Estimated by a model fitted to DFT

1. bixbyite indium oxide, In-site Hf adjacent to O-site S: ML-predicted HSE06 hybrid DFT binding energy (positive if they attract) (between neutral defects) -0.27 eV